Neural-network predictions for materials that may not exist:

Q: What does ML-r2SCAN meta-GGA give for crystalline BeN on amorphous ZrO2 (remark: a learned potential made the glass)?
A: The work of separation with slabs frozen at the interface geometry is 2.93 J/m².